Surrogate-model predictions

| Compound | Symmetry | Case | Method | Remark | Result |
|---|---|---|---|---|---|
| Al2O3 | C2/m | As migration by the interstitial mechanism, θ-phase, charge 0 | ML-predicted HSE06 | - | migration barrier 0.22 eV |
| bulk hexagonal BN | - | Sr_B-Y_B pair | ML-HSE06 | shallow levels aren't counted | +1/0 ionization level above the VBM 1.88 eV |
| SiC | P63mc | I atom at an interstitial site, q = 0, 4H | estimated HSE06 | - | diffusion barrier 1.44 eV |
| germanium | - | P atom occupying a Ge site next to Te replacing a Ge atom | estimated HSE06 | - | binding energy (Fermi level at the valence band's top) -1.01 eV |
| C-type Y2O3 | - | Ga_Y substitution beside Al replacing an Y atom | surrogate HSE06 | shallow levels aren't counted | +1/0 charge-state transition energy above the VBM 1.04 eV |
| C | Fd-3m | Pt_C-Na_i complex | surrogate HSE06 | shallow levels aren't counted | +2/+1 thermodynamic level (from VBM) 0.17 eV |
| zinc-blende ZnS | - | tin substituting for zinc paired with an O_i interstitial | estimated HSE06 | shallow levels aren't counted | E(+2/0) − E_VBM 0.97 eV |
| Cu2O | Pn-3m | Al on the Cu sublattice and Si occupying one O site side by side | ML-estimated HSE06 | - | stabilization energy of the pair in Al_Cu(+1) + Si_O(0) → Al_Cu–Si_O(+1) 0.18 eV |
| HfO2 | Pca21 | In_Hf-Nb_Hf pair | surrogate HSE06 | - | binding energy (positive if they attract) (In_Hf(0) + Nb_Hf(+1) → In_Hf–Nb_Hf(+1)) 0.14 eV |
| crystalline InGaZnO4, with Ga and Zn ordered in rows | - | Al on Zn's site next to interstitial Fe | estimated HSE06 | - | equilibrium binding energy at the valence band's top -1.37 eV |
| 2H-MoS2 | P63/mmc | potassium in place of one molybdenum atom next to a nickel atom at an interstitial site | estimated HSE06 | shallow levels aren't counted | transition level for 0/-1 relative to the VBM 0.4 eV |
| rutile (TiO2) | - | Cl on O's site next to Ta on Ti's site | ML-estimated HSE06 | - | E_B (neutral) -0.09 eV |
| monoclinic ZrO2 | P21/c | Na atom at an interstitial site beside a Cu interstitial | estimated HSE06 | shallow levels aren't counted | transition level above valence band (+2/0) 4.35 eV |
| HfZrO4 | Pc | Ca substituting for Hf next to Ga substituting for Hf, an ordered alloy | estimated HSE06 | - | binding energy (positive if they attract) (between neutral defects) 0.98 eV |
| Al | Fm-3m | K(Al) diffusing via V(Al), fcc | ML-predicted r2SCAN | - | migration enthalpy 1.33 eV |
| cassiterite (SnO2) | - | pair made of an In-on-Sn substitution and interstitial vanadium | ML-estimated hybrid DFT (HSE06) | - | association energy (> 0 is attractive) for In_Sn⁻ + vanadium_i³⁺ ⇌ (In_Sn–vanadium_i)²⁺ 1.68 eV |